The numbers that follow are not calculations or measurements: all are machine-learned estimates of what the specified method would give. Some random noise has been added.

Note on W(110) deposited over 9.1e14 F atoms per square centimetre on YAlO3(010) (remark: this method failed a lab check: a work of adhesion's change between two substrates): relaxed work of separation with ML-r2SCAN+rVV10 is 2.7 J/m^2.
Turning to the CuZn(110)/Ni2Si(210) interface after the addition of F at 8.9 atoms per nm² (remark: not checked against measurements), the ML-r²SCAN relaxed interfacial work of separation amounts to about 0.6 J/m^2.
In the ML-r²SCAN description of an overlayer of Sn(100) on polar orthorhombic hafnia-type ZrO2(210) with B impurities at 7.8e14 cm⁻² at the buried interface (remark: not checked against measurements), the work of separation (relaxed, with the impurity staying on whichever surface gives the lower energy) is 0.5 J/m^2.
Within ML-r2SCAN+rVV10, the relaxed adhesion energy (work per area to split the interface, minimized over which surface keeps the impurity) for an overlayer of Sn(100) on VC(110) with H at 8.9 atoms per nm² at the buried interface (remark: this method has passed no lab check, and failed one on pairs that react) comes to about 0.8 J/m^2.
ML-r²SCAN | an interface holding N at a dose of 2.5e14 cm^-2 between TiN(001) and Y2O3(110) (remark: not checked against measurements) | separation energy per unit area (after relaxation, impurity kept on the side that minimizes the energy) | about 1.2 J/m^2
For reference, the ML-r2SCAN+rVV10 work of separation (relaxed separated slabs minus the joined interface, per unit area, with the impurity on its preferred side) for the Pt(001)-on-C54-type TiSi2(001) interface carrying 2.6e14 Si atoms per square centimetre (remark: this method has passed no lab check, and failed one on pairs that react) is 4.4 J/m^2.
The table lists the ML-r²SCAN relaxed separation work (lower of the values for leaving the impurity on the film or on the substrate) for the Cr(110)-on-NiGe(011) interface carrying N at a dose of 1.1e15 cm^-2 (remark: not checked against measurements) as 1.3 J/m^2.
When Pt(111) deposited over P at 0.64 monolayer coverage on corundum-type In2O3(11-20) (remark: not checked against measurements) is treated with ML-r²SCAN, the relaxed film-substrate work of separation is 1.02 J/m^2.
Question: For an overlayer of Mo(110) on TiN(110) with 12.5 atoms/nm² of H at the buried interface (remark: not checked against measurements), what is the relaxed work of separation in ML-r²SCAN? Answer: 1.9 J/m^2.
The separation energy per unit area (after relaxation, impurity kept on the side that minimizes the energy) that ML-r²SCAN assigns to Ir(111) in contact with LaPO4(001) across an interface containing a sheet density of 8.7e14 B atoms per cm² (remark: not checked against measurements) is about 0.7 J/m^2.
The ML-r²SCAN result for the relaxed work of adhesion of tetragonal zirconia-type HfO2(101) coated with Pt(111), with Al at a coverage of 0.57 ML at the boundary (remark: not checked against measurements) is 1.3 J/m^2.
At the ML-r2SCAN+rVV10 level, the relaxed work of adhesion for the Sn(100)/TiN(001) boundary decorated with 1.1e15 S atoms per square centimetre (remark: this method has passed no lab check, and failed one on pairs that react) is 1.3 J/m^2.
Entry for Pt(111) in contact with PdCoO2(01-12) across an interface containing B at an areal density of 6.8 nm^-2 (remark: this method has passed no lab check, and failed one on pairs that react): ML-r2SCAN+rVV10 work of separation after relaxation = 2.5 J/m^2.
The ML-r2SCAN+rVV10 value of the relaxed work of separation (impurity left on the energetically preferred surface) for the La(111)/TaC(110) interface with O at 1.29 monolayer coverage (remark: this method has passed no lab check, and failed one on pairs that react) is 1.4 J/m^2.
In ML-r²SCAN, the work of separation associated with an overlayer of Au(001) on TiSi(110) with 3.6 atoms/nm² of N at the buried interface (remark: not checked against measurements) is 1.8 J/m^2.
For a system consisting of TiAl(101) on tetragonal zirconia-type HfO2(101) with 1.3e15 atoms/cm² of P trapped beneath the film (remark: not checked against measurements), the ML-r²SCAN relaxed work of separation (cost per unit area of detaching the film, with the impurity on the more favourable face) is 0.0 J/m^2.
